Machine-learning estimates, not calculations

When rhombohedral Ba3As2O8 (0001) grown on rhombohedral zinc hexafluorostannate (01-12) is calculated with estimated r²SCAN+rVV10, the work of separation W_sep is 0.35 J/m^2.

When tetragonal MnPd (110) grown on hexagonal CaIn2P2 (10-10) is calculated with estimated r²SCAN+rVV10 (remark: this method failed a lab check: work of separation), the work of separation W_sep is 1.6 J/m^2.